ML estimates for known or invented materials

ML-r²SCAN+D3 predicts that Ga–Ge–As–Te–Se glass (7 at.% Ga, 25 at.% Ge, 23 at.% As, 33 at.% Te and 12 at.% Se) (remark: a learned potential made the glass) has a predicted gap without tail states of 1.14 eV.
ML-r²SCAN+rVV10 with HSE06 band edges predicts that the MoSi2(110)/ML PdSe2 junction (remark: this method failed a lab check) has an electron barrier of 0.83 eV.
ML-DFT (r2SCAN) gives the Ni host with Ca solute at T = 900 K a free energy of segregation to grain boundaries of -1.58 eV.
ML-r²SCAN+rVV10 gives orthorhombic CsGa3Sb4 (space group No. 21) a formation energy of -0.26 eV per atom.